Predictions of a model fitted to DFT for real and hypothetical materials (not first-principles results):

ML-r2SCAN with HSE06 band edges run on ScAsO4 (space group I41/amd), Si on As's site (remark: further charges may be stable) finished: transition level above valence band (0/-1) = 1.35 eV
ML-r2SCAN+rVV10 with HSE06 band edges run on InSbSe3 (space group C2/m, no. 12), selenium antisite on the antimony site (remark: further charges may be stable) finished: transition level above valence band (0/-1) = 0.41 eV
ML-r2SCAN with HSE06 band edges run on zinc cyanamide (space group I-42d, no. 122), substitutional copper on the zinc site (remark: further charges may be stable) finished: transition level above valence band (0/-1) = 2.46 eV
ML-HSE06 hybrid DFT run on Cd4TeSe3 (space group R3m), Li on Cd's site (remark: further charges may be stable) finished: transition level above valence band (0/-1) = 0.06 eV
ML-DD-RSH-CAM run on Al3GaN4 (space group P-43m, no. 215), substitutional magnesium on the gallium site (remark: further charges may be stable) finished: transition level above valence band (0/-1) = 1.40 eV
ML-DD-RSH-CAM run on HgBa2Ge2O7 (space group P-42_1m, no. 113), substitutional iridium on the mercury site (remark: further charges may be stable) finished: transition level above valence band (0/-1) = 5.63 eV
ML-r2SCAN with HSE06 band edges run on CuZnGaS3 (space group Cm), Cu on Zn's site (remark: further charges may be stable) finished: transition level above valence band (0/-1) = 0.44 eV
ML-HSE06 hybrid DFT run on Zn3SeTe2 (space group Cc, no. 9), zinc-site vacancy (remark: further charges may be stable) finished: transition level above valence band (0/-1) = 0.28 eV
ML-r2SCAN+rVV10 with HSE06 band edges run on SnAl2MgP4 (space group Pc, no. 7), phosphorus antisite on the aluminum site (remark: further charges may be stable) finished: transition level above valence band (0/-1) = 2.11 eV
ML-HSE06 hybrid DFT run on xenotime terbium phosphate, oxygen-site vacancy (remark: further charges may be stable; 4f levels left out) finished: transition level above valence band (0/-1) = 6.99 eV
ML-r2SCAN with HSE06 band edges run on MgCu2SiTeSe3 (space group Cm, no. 8), substitutional aluminum on the silicon site (remark: further charges may be stable) finished: transition level above valence band (0/-1) = 0.07 eV
ML-r2SCAN with HSE06 band edges run on Ge(TeO3)2 (space group P21/c), Al on Ge's site (remark: further charges may be stable) finished: transition level above valence band (0/-1) = 1.28 eV
ML-r2SCAN with HSE06 band edges run on orthorhombic dicalcium stannide, substitutional lithium on the calcium site (remark: further charges may be stable) finished: transition level above valence band (0/-1) = 0.00 eV
ML-DD-RSH-CAM run on scandium aluminate (space group Pnma, no. 62), substitutional zinc on the scandium site (remark: further charges may be stable) finished: transition level above valence band (0/-1) = 1.59 eV
ML-r2SCAN with HSE06 band edges run on Pr2(HAsO3)3·H2O (space group P21/c), interstitial Pr (remark: further charges may be stable; 4f levels left out) finished: transition level above valence band (0/-1) = 4.04 eV
ML-HSE06 hybrid DFT run on Zr2ThN4 (space group Pnma, no. 62), nitrogen antisite on the thorium site (remark: further charges may be stable) finished: transition level above valence band (0/-1) = 0.77 eV
ML-HSE06 hybrid DFT run on C8H7BrO4 (space group P21/c), Al on C's site (remark: further charges may be stable) finished: transition level above valence band (0/-1) = 2.32 eV
ML-HSE06 hybrid DFT run on Cu3Y3Sb4 (space group I-43d, no. 220), substitutional nickel on the antimony site (remark: further charges may be stable) finished: transition level above valence band (0/-1) = 0.15 eV
ML-HSE06 hybrid DFT run on Be2Ge2AsP3 (space group C2, no. 5), substitutional aluminum on the germanium site (remark: further charges may be stable) finished: transition level above valence band (0/-1) = 0.03 eV
ML-r2SCAN+rVV10 with HSE06 band edges run on Y3Au3Bi4 (space group I-43d), Bi vacancy (remark: further charges may be stable) finished: transition level above valence band (0/-1) = 0.58 eV
ML-r2SCAN+rVV10 with HSE06 band edges run on Ca3AsCl3 (space group Pm-3m, no. 221), substitutional oxygen on the chlorine site (remark: further charges may be stable) finished: transition level above valence band (0/-1) = 0.45 eV
ML-r2SCAN with HSE06 band edges run on scandium oxide (space group C2/m, no. 12), substitutional chromium on the scandium site (remark: further charges may be stable) finished: transition level above valence band (0/-1) = 4.36 eV
ML-DD-RSH-CAM run on SnCa2Se4 (space group Pnma, no. 62), selenium antisite on the tin site (remark: further charges may be stable) finished: transition level above valence band (0/-1) = 2.31 eV
ML-DD-RSH-CAM run on Pb2BaCs2Fr4F12 (space group I4/mmm, no. 139), substitutional oxygen on the fluorine site (remark: further charges may be stable) finished: transition level above valence band (0/-1) = 3.14 eV
ML-HSE06 hybrid DFT run on AlScTeO6 (space group P-31c, no. 163), substitutional fluorine on the oxygen site (remark: further charges may be stable) finished: transition level above valence band (0/-1) = 3.89 eV
ML-r2SCAN with HSE06 band edges run on cesium phosphate (space group P2_13, no. 198), substitutional germanium on the phosphorus site (remark: further charges may be stable) finished: transition level above valence band (0/-1) = 2.00 eV
ML-r2SCAN+rVV10 with HSE06 band edges run on ZrInSe3 (space group P-3m1, no. 164), substitutional nitrogen on the selenium site (remark: further charges may be stable) finished: transition level above valence band (0/-1) = 0.04 eV
ML-HSE06 hybrid DFT run on copper zinc germanium sulfide (space group Pmn2_1, no. 31), substitutional arsenic on the germanium site (remark: further charges may be stable) finished: transition level above valence band (0/-1) = 1.21 eV
ML-r2SCAN with HSE06 band edges run on zirconium silicate (space group I4_1/a, no. 88), substitutional aluminum on the zirconium site (remark: further charges may be stable) finished: transition level above valence band (0/-1) = 1.18 eV
ML-HSE06 hybrid DFT run on AlInAg2Se4 (space group I-4, no. 82), substitutional magnesium on the indium site (remark: further charges may be stable) finished: transition level above valence band (0/-1) = 0.04 eV
ML-HSE06 hybrid DFT run on ZnCd2Te3 (space group Cc, no. 9), substitutional lithium on the zinc site (remark: further charges may be stable) finished: transition level above valence band (0/-1) = 0.03 eV
ML-r2SCAN with HSE06 band edges run on strontium magnesium tungstate (space group I4/m, no. 87), substitutional tellurium on the oxygen site (remark: further charges may be stable) finished: transition level above valence band (0/-1) = 3.76 eV